At the ML model of a learned potential level, amorphous Se0.54Sb0.17Ga0.15Ge0.14 shows a density ρ of 4.9 g/cm3.
At the ML-DFT-HSE06 level, SrLa2RuS6 (space group #14) shows a predicted bandgap of 1.3 eV.
According to ML-DFT-HSE06, Mg2ZnAs2(100) surface (space group #105) (from the bulk band edges) has a valence band maximum below the vacuum level of 4.7 eV.
According to ML-r2SCAN with HSE06's shift, amorphous Si54Ge35B11 oxide (remark: a learned potential made the glass; this method failed a lab check) has a predicted Tauc gap energy E_T of 5.9 eV.